# Surrogate-model predictions for real and hypothetical materials

Compound  Functional  Remark  Work of separation (WoS) [J/m2]
Cu3Au(111) on Hf-ended SrHfO3(101) (orthorhombic perovskite structure)  ML-r2SCAN+rVV10  this method failed a lab check  1.2
Rh(111) on S-ended Ti2SC(0001) (211 MAX structure)  ML-r2SCAN+rVV10  this method failed a lab check  2.4
interface between Ti(0001) and wolframite-type ZnWO4(010)  ML-r2SCAN+rVV10  this method failed a lab check  3.2
interface between CuAu(101) and orthorhombic perovskite-type LaScO3(001)  ML-r2SCAN+rVV10  this method failed a lab check  1.1
interface between Cd(0001) and CrB-type YSi(010)  ML-r2SCAN+rVV10  this method failed a lab check  1.5
interface between NiAl(110) and rock salt-type NaF(001)  ML-r2SCAN+rVV10  this method failed a lab check  0.4
interface between Cr(110) and orthorhombic perovskite-type LaGaO3(120)  ML-r2SCAN+rVV10  this method failed a lab check  2.2
interface between Bi(0001) and spinel-type MgGa2O4(001)  ML-r2SCAN+rVV10  this method failed a lab check  0.4